Estimated by a model fitted to DFT

compound  space group  case  theory  remark  result
monoclinic ZrO2  P21/c  nearest-neighbor pair of interstitial hydrogen and interstitial iron  surrogate HSE06  -  binding energy (positive if they attract) (Fermi level at mid-gap) -0.1 eV
4H-SiC  P63mc  Cl occupying one Si site and a single O interstitial side by side  ML-estimated HSE06  shallow levels aren't counted  ε(+3/+1) referenced to the valence band edge 0.14 eV